formula & space group & functional & best-axis ρλ [×10⁻¹⁶ Ω m²] \\
\hline
Sc$_{3}$Pd$_{2}$Zn$_{3}$ & No. 189 & ML-r2SCAN & 9.8 \\
BiGe$_{3}$O$_{8}$ & No. 186 & ML-r2SCAN & 44.1 \\
Bi$_{5}$Sn$_{3}$S & No. 193 & ML-r2SCAN & 20.9 \\
Ru$_{4}$LaGa$_{5}$ & No. 123 & ML-r2SCAN & 8.9 \\